We used a machine-learned model to estimate what the named method would give for every value below; these are not calculations or measurements. Some random noise has been added.

Modelling the Rh(111)/rock salt-type TiN(001) stack with Cr at an areal density of 5.6 nm^-2 between the layers (remark: this method has passed no lab check, and failed one on pairs that react) with ML-predicted r2SCAN+rVV10, one finds that the relaxed work of separation (impurity left on the energetically preferred surface) is 4.1 J/m2.
The predicted film-substrate work of separation (including relaxation, with the impurity remaining on the surface where it is more stable) for the Ag(111)/N-ended ε-Fe2N-type Ta2N(11-21) interface with a sheet density of 1.2e15 H atoms per cm² (remark: not checked against measurements), using ML-predicted r2SCAN, is 0.8 J/m2.
Going by ML-predicted r2SCAN+rVV10, the work of separation for the Sr(001)/Ti-ended Mn5Si3-type Ti5Si3(0001) junction incorporating a sheet density of 9.1e14 Cr atoms per cm² (remark: this method has passed no lab check, and failed one on pairs that react) should be 1.8 J/m².
This section concerns Ag(001) on SrMoO3(110) (cubic perovskite structure) with O impurities at 2.3e14 cm⁻² where the two meet (remark: this method has passed no lab check, and failed one on pairs that react), whose relaxed work of separation (impurity left on the energetically preferred surface) in ML-predicted r2SCAN+rVV10 is about 0.59 J/m2.
Entry for Ir(111) on MoB2(01-12) (rhombohedral MoB2 structure) with S at a coverage of 1/2 ML trapped beneath the film (remark: this method has passed no lab check, and failed one on pairs that react): ML-predicted r2SCAN+rVV10 interfacial work of separation = 1.0 J/m2.
Note on the Nb(110)/Ta2B(101) (CuAl2 structure) boundary decorated with 1.1e15 Mg atoms per square centimetre (remark: this method has passed no lab check, and failed one on pairs that react): relaxed film-substrate work of separation with ML-predicted r2SCAN+rVV10 is 2.68 J/m2.
The short answer is that the ML-predicted r2SCAN+rVV10 interfacial work of separation (both surfaces relaxed, impurity retained by the one that binds it more strongly) for a film of W(110) on CrB-type NbB(010) with H at a coverage of 0.75 ML at the interface (remark: this method has passed no lab check, and failed one on pairs that react) is about 4.0 J/m².
The ML-predicted r2SCAN number for the impurity-modified work of separation of the Ti(0001)/ZnF2(100) (rutile structure) interface with 1.00 ML of H (remark: not checked against measurements) is 1.3 J/m².
As for ScPO4(100) (zircon structure) coated with Mo(110), with 0.18 ML of Zr at the boundary (remark: this method failed a lab check: a work of adhesion's change between two substrates), the relaxed work of separation with ML-predicted r2SCAN+rVV10 comes out at 1.1 J/m².
For Pd(111) deposited over an amount of Cl equivalent to 0.47 ML on rock salt-type TiN(001) (remark: this method has passed no lab check, and failed one on pairs that react), the ML-predicted r2SCAN+rVV10 work of adhesion (energy per area to part the interface into relaxed surfaces, leaving the impurity where the energy is lower) is 1.0 J/m2.
The work of separation (relaxed, with the impurity staying on whichever surface gives the lower energy) for a layer of Re(0001) on a substrate of anti-anatase-type Mo2N(001) with an amount of B equivalent to 0.87 ML sandwiched between them (remark: this method has passed no lab check, and failed one on pairs that react), according to ML-predicted r2SCAN+rVV10, is 4.20 J/m2.
The ML-predicted r2SCAN value of the relaxed separation energy per unit area for Ni(001) bonded to N-ended ε-TaN-type TaN(11-21) with 12.4 atoms of Ti per square nanometre in between (remark: not checked against measurements) is about 4.3 J/m2.
Note on Co2Si-type Ni2Si(210) coated with Cu(111), with Cr at a coverage of 1/3 ML at the boundary (remark: not checked against measurements): relaxed separation work with ML-predicted r2SCAN is 2.5 J/m2.
ML-predicted r2SCAN+rVV10 work of separation (relaxed separated slabs minus the joined interface, per unit area, with the impurity on its preferred side) for Sb(0001) on Mo-ended A15-type Mo3Si(001) with 7.4e14 B atoms per square centimetre trapped beneath the film (remark: this method has passed no lab check, and failed one on pairs that react): about 1.7 J/m2.
